According to ML-r²SCAN+rVV10 with HSE06 band edges, the hexagonal MoP(10-10)/monoclinic NdNbO4(010) interface (remark: this method failed a lab check; 4f levels left out) has a Φ_Bn of 1.44 eV.

At the ML-r²SCAN+rVV10 with HSE06 band edges level, the hexagonal Ti2AlC(0001)/orthorhombic Sb2S3(101) interface (remark: this method failed a lab check) shows a Φ_Bn of 0.94 eV.

According to ML-r²SCAN+rVV10 with HSE06 band edges, the hexagonal TaB2(0001)/orthorhombic ThS2(001) interface (remark: this method failed a lab check) has a Φ_Bn of -0.09 eV.

According to ML-r²SCAN+rVV10 with HSE06 band edges, Pnma PtSi(100) on F-43m BAs(110) (remark: this method failed a lab check) has a Φ_Bn of 1.51 eV.

According to ML-r²SCAN+rVV10 with HSE06 band edges, the tetragonal Sn(100)/rhombohedral BaTiO3(11-20) interface (remark: this method failed a lab check) has a Φ_Bn of 0.24 eV.

According to ML-r²SCAN+rVV10 with HSE06 band edges, the cubic Co2FeSi(111)/orthorhombic Sr2PdO3(001) interface (remark: this method failed a lab check) has a Φ_Bn of 0.48 eV.

According to ML-r²SCAN+rVV10 with HSE06 band edges, the hexagonal Co(10-10)/SnO2(101) (P4_12_12) interface (remark: this method failed a lab check) has a Φ_Bn of 0.09 eV.

At the ML-r²SCAN+rVV10 with HSE06 band edges level, the cubic NiSi2(110)/tetragonal ZnSnSb2(110) interface (remark: this method failed a lab check) shows a Φ_Bn of 0.16 eV.

At the ML-r²SCAN+rVV10 with HSE06 band edges level, the cubic Fe(110)/trigonal Ge2Sb2Te5(0001) interface (remark: this method failed a lab check) shows a Φ_Bn of -0.02 eV.

At the ML-r²SCAN+rVV10 with HSE06 band edges level, the orthorhombic YGe(010)/monoclinic As2Se3(010) interface (remark: this method failed a lab check) shows a Φ_Bn of 1.08 eV.

At the ML-r²SCAN+rVV10 with HSE06 band edges level, the cubic HfRu(110)/orthorhombic Bi2GeO5(100) interface (remark: this method failed a lab check) shows a Φ_Bn of 0.86 eV.

According to ML-r²SCAN+rVV10 with HSE06 band edges, the cubic Nb(100)/cubic CdTe(110) interface (remark: this method failed a lab check) has a Φ_Bn of 0.10 eV.

According to ML-r²SCAN+rVV10 with HSE06 band edges, the cubic ScPt(111)/cubic SrTiO3(100) interface (remark: this method failed a lab check) has a Φ_Bn of 0.19 eV.

At the ML-r²SCAN+rVV10 with HSE06 band edges level, Cmcm Y3Ge4(001) on Fm-3m BaF2(111) (remark: this method failed a lab check) shows a Φ_Bn of 1.76 eV.

According to ML-r²SCAN+rVV10 with HSE06 band edges, the hexagonal Mg(0001)/rhombohedral CsGeI3(11-20) interface, coincidence cell 2 (remark: this method failed a lab check) has a Φ_Bn of 0.36 eV.

At the ML-r²SCAN+rVV10 with HSE06 band edges level, the cubic YNi2(111)/tetragonal CuPN2(100) interface (remark: this method failed a lab check) shows a Φ_Bn of 2.04 eV.

According to ML-r²SCAN+rVV10 with HSE06 band edges, the tetragonal Sn(110)/hexagonal BN(0001) interface, coincidence cell 2 (remark: this method failed a lab check) has a Φ_Bn of 3.03 eV.

According to ML-r²SCAN+rVV10 with HSE06 band edges, the monoclinic TaAs2(20-1)/tetragonal NaMgAs(001) interface (remark: this method failed a lab check) has a Φ_Bn of 1.44 eV.

At the ML-r²SCAN+rVV10 with HSE06 band edges level, the cubic LaMg3(111)/cubic SiC2N4(111) interface (remark: this method failed a lab check) shows a Φ_Bn of 1.72 eV.

According to ML-r²SCAN+rVV10 with HSE06 band edges, Im-3m Ta(110) on P63/mmc Zr2N2S(0001) (remark: this method failed a lab check) has a Φ_Bn of -0.23 eV.

According to ML-r²SCAN+rVV10 with HSE06 band edges, the hexagonal YB2(10-11)/orthorhombic AgCd2GaS4(100) interface (remark: this method failed a lab check) has a Φ_Bn of 0.23 eV.

At the ML-r²SCAN+rVV10 with HSE06 band edges level, Fm-3m ScSe(100) on Pbcn CaNb2O6(010), fit 2 (remark: this method failed a lab check) shows a Φ_Bn of 0.60 eV.

At the ML-r²SCAN+rVV10 with HSE06 band edges level, the hexagonal NdGa2(0001)/cubic AlP(100) interface (remark: this method failed a lab check; 4f levels left out) shows a Φ_Bn of 0.55 eV.

According to ML-r²SCAN+rVV10 with HSE06 band edges, P4/mmm TaRu(101) on Cmc21 Zn2PN3(100) (remark: this method failed a lab check) has a Φ_Bn of 1.83 eV.

According to ML-r²SCAN+rVV10 with HSE06 band edges, the hexagonal MoC(10-10)/rhombohedral MgCN2(01-12) interface (remark: this method failed a lab check) has a Φ_Bn of 2.82 eV.

According to ML-r²SCAN+rVV10 with HSE06 band edges, Pm-3m NbO(110) on I-42d MgGeSb2(001) (remark: this method failed a lab check) has a Φ_Bn of 0.75 eV.

According to ML-r²SCAN+rVV10 with HSE06 band edges, the cubic TaC(100)/orthorhombic Cu2MgSiS4(010) interface (remark: this method failed a lab check) has a Φ_Bn of 1.17 eV.

At the ML-r²SCAN+rVV10 with HSE06 band edges level, the cubic Ca(100)/orthorhombic RuGa2(001) interface (remark: this method failed a lab check) shows a Φ_Bn of 0.85 eV.

According to ML-r²SCAN+rVV10 with HSE06 band edges, Cmcm HfGe2(010) on Fm-3m CaF2(111), fit 3 (remark: this method failed a lab check) has a Φ_Bn of 2.21 eV.

At the ML-r²SCAN+rVV10 with HSE06 band edges level, the cubic PtIn2(111)/tetragonal Cu2CdSnTe4(101) interface (remark: this method failed a lab check) shows a Φ_Bn of 0.22 eV.

At the ML-r²SCAN+rVV10 with HSE06 band edges level, the cubic MgPd(100)/hexagonal BN(0001) interface (remark: this method failed a lab check) shows a Φ_Bn of 2.11 eV.

According to ML-r²SCAN+rVV10 with HSE06 band edges, Fm-3m Ac(100) on P42/mnm ZnF2(110) (remark: this method failed a lab check) has a Φ_Bn of 0.47 eV.